# Output of a DFT surrogate for real and hypothetical materials (not calculations)

1. BaAg8Te6 (space group R-3), (11-23) surface: ML-r2SCAN+rVV10 surface energy γ 0.40 J/m^2
2. orthorhombic PrYSe₃ (space group Pnma): ML-r2SCAN, quasi-harmonic to first order r²SCAN orientation-averaged coefficient of linear thermal expansion at 300 K 11.7 ×10⁻⁶ K⁻¹
3. triclinic ScGaSi₃O₉ (space group P-1): ML-r²SCAN high-frequency dielectric constant 3.04
4. monoclinic K₂Se₂O₅ (space group Cm): ML-HSE06 estimated E_gap 4.88 eV
5. monoclinic InNbO₄ (indium niobate) (space group C2/m), oxygen vacancy (V_O) diffusion, ion charge: -2, path: the easiest: ML-r2SCAN on a learned potential's paths diffusion energy barrier 0.67 eV
6. trigonal Re₂Te₃Se (11-22) (space group P312): ML-r2SCAN+rVV10 E_vac − E_VBM 4.83 eV
7. triclinic PtSi₃P₂ (space group P1), carbon dopant on a phosphorus site: ML-r2SCAN with HSE06 band edges (remark: further charges may be stable) (0/1−) acceptor level above the valence band 0.00 eV
8. Tm₀.₈Hf₀.₂O₀.₉₇N₀.₄₂/GaN stack: ML-r2SCAN with hybrid band edges (remark: a learned potential made the glass; this method failed a lab check; 4f levels left out) conduction band offset (CBO, the insulator minus the semiconductor) 1.05 eV
9. triclinic La₃RhCu (space group P-1): ML-r²SCAN Drude plasma frequency 2.30 eV
10. tetragonal Rb₄GeI₆ (space group P4/mnc): ML-r2SCAN and r2SCAN+rVV10 high-frequency dielectric constant 3.70
11. SrPt3Ge (space group P4/nmm), (203) surface: ML-RPBE RPBE-calculated adsorption energy E_ads for CO -1.68 eV
12. orthorhombic Sc₃HfIn₄ (space group Pmma): ML-r²SCAN G 45.2 GPa
13. LiPd2Pt2Cl7 (space group Cm): ML-HSE06 estimated E_gap 2.11 eV
14. trigonal K₃CeU₂O₉ (space group P3m1): ML-r2SCAN+U+rVV10 bulk modulus B_0 109 GPa
15. Cl2O5 (space group P21/c), (001) surface: ML-r²SCAN E_vac − E_VBM 8.67 eV
16. rhombohedral Mg₁₂Zn₇CdGa₃ (space group R3m): ML-r²SCAN bulk modulus B_0 54 GPa